Estimates from a network trained on simulations for real and hypothetical materials (not simulated directly)

At the ML-r2SCAN level, a (01-12)-oriented ZrGeO4 surface (P3_121) shows an ionisation energy of 7.71 eV.
According to ML-r2SCAN, Au5Sn on 4H-SiC(000-1) has an interfacial energy of 1.13 J/m².
At the ML-r²SCAN with HSE06 band edges level, Cl_O in BaZnTe2O7 (Ama2) (in the growth environment that most promotes this defect) (remark: further charges may be stable) shows a ΔH_f (E_F = E_VBM + E_g/2) of 1.74 eV.
According to ML-r²SCAN+rVV10 with HSE06 band edges, Sb_Te in YSb3Te6 (R-3m) (remark: further charges may be stable) has a charge-state transition level (-/0) referenced to the VBM of 0.00 eV.
At the ML-r²SCAN on a learned potential's paths level, interstitial Nb (Nb_i) diffusion in barium niobium oxide BaNb2O6 (Cm) (ion charge: 3, path: the easiest) shows an E_m of 1.90 eV.
At the ML-r²SCAN+rVV10 level, the interface between V(110) and CaTiO3(001) (remark: this method failed a lab check) shows a reversible work per unit area to separate the interface into two free surfaces of 2.68 J/m².
According to ML-r²SCAN+rVV10 with HSE06 band edges, a Fe3C(110)/SiC(110) (F-43m) stack (remark: this method failed a lab check) has an n-SBH of 0.60 eV.
At the ML-r²SCAN+rVV10 with HSE06 band edges level, a RbAu(100)/trigonal La2O3(0001) stack shows a band offset VBM(film) − VBM(substrate) of 1.89 eV.
According to ML-r²SCAN+rVV10, TiSi2(010) (Cmcm) grown on SrGa4(112) (remark: this method failed a lab check) has a work per unit area to separate the interface into two free surfaces of 2.04 J/m².
According to ML-r2SCAN, CaNi12B6 (R-3m) has a bulk elastic modulus of 205 GPa.
At the ML-r2SCAN level, the zirconium manganese aluminum boride Zr2Mn4AlB6 (P6/mmm) shows a bulk elastic modulus of 180 GPa.
At the ML-r2SCAN level, Na3CeNp2Te6 (C2/m) shows an electron effective mass of 0.97 m_0.